Machine-learning estimates, not calculations

In(101) grown on ZrTe3(001) by estimated r2SCAN+rVV10 -> work of separation W_sep 0.62 J/m^2
LaCuO3(01-12) grown on orthorhombic CaSnO3(001) by estimated r2SCAN+rVV10 (remark: this method failed a lab check: work of separation) -> work of separation W_sep 1.9 J/m^2
P4/nmm ZrSiS(001) on I4/mmm TiGa3(001) by estimated r2SCAN+rVV10 -> work of separation W_sep 1.33 J/m^2
Pd3S(001) grown on Y3Ge5(010) by estimated r2SCAN+rVV10 -> work of separation W_sep 2.98 J/m^2
GdVO4(110) grown on KCl(100) by estimated r2SCAN+rVV10 -> work of separation W_sep 0.35 J/m^2
NaCl(110) grown on GaP(110) by estimated r2SCAN+rVV10 -> work of separation W_sep 0.71 J/m^2
VN(100) grown on InPS4(100) by estimated r2SCAN+rVV10 (remark: this method failed a lab check: work of separation) -> work of separation W_sep 0.54 J/m^2
Cr2AlC(10-10) grown on TbZn(110) by estimated r2SCAN+rVV10 -> work of separation W_sep 2.51 J/m^2
Cu2SnTe3(121) grown on TiRu(110) by estimated r2SCAN+rVV10 -> work of separation W_sep 2.43 J/m^2
Cu2O(111) grown on KCl(100) by estimated r2SCAN+rVV10 -> work of separation W_sep 0.56 J/m^2
Pd13Te3(100) grown on CsHgF3(100) by estimated r2SCAN+rVV10 (remark: this method failed a lab check: work of separation) -> work of separation W_sep 1.18 J/m^2
Y3Ge5(001) grown on LaOS(201) by estimated r2SCAN+rVV10 (remark: this method failed a lab check: work of separation) -> work of separation W_sep 1.92 J/m^2
Pnma HfSi(001) on Pm-3m RuAl(110) by estimated r2SCAN+rVV10 -> work of separation W_sep 3.74 J/m^2
MnAs(10-10) grown on Cu2CdSnS4(001) by estimated r2SCAN+rVV10 (remark: this method failed a lab check: work of separation) -> work of separation W_sep 0.63 J/m^2
Zr(10-10) grown on Pd3Te2(110) by estimated r2SCAN+rVV10 -> work of separation W_sep 3.53 J/m^2
DyH2(110) grown on Li2PdO2(001) by estimated r2SCAN+rVV10 (remark: this method failed a lab check: work of separation) -> work of separation W_sep 1.4 J/m^2
Pd3S(001) grown on CsHgF3(110) by estimated r2SCAN+rVV10 (remark: this method failed a lab check: work of separation) -> work of separation W_sep 1.1 J/m^2
CuBS2(103) grown on PdF4(100) by estimated r2SCAN+rVV10 -> work of separation W_sep 1.42 J/m^2
RuO2(100) grown on Pt2Ge(11-21) by estimated r2SCAN+rVV10 -> work of separation W_sep 1.55 J/m^2
P-3m1 Ni2In3(01-11) on Fm-3m HoTe(100) by estimated r2SCAN+rVV10 -> work of separation W_sep 1.29 J/m^2
R-3m Sr2NI(0001) on Fd-3m Lu2Ti2O7(110) by estimated r2SCAN+rVV10 -> work of separation W_sep 0.2 J/m^2
TaAs(101) grown on CuInO2(01-12) by estimated r2SCAN+rVV10 (remark: this method failed a lab check: work of separation) -> work of separation W_sep 2.26 J/m^2
Hf2Te(100) grown on ZrTe(11-20) by estimated r2SCAN+rVV10 -> work of separation W_sep 1.43 J/m^2
V5Si3(110) grown on Mg2Si(110) by estimated r2SCAN+rVV10 (remark: this method failed a lab check: work of separation) -> work of separation W_sep 2.44 J/m^2